* CaRh$_{3}$Cu$_{2}$ [P6/mmm]: ML-r²SCAN transverse sound velocity 2.7 km s⁻¹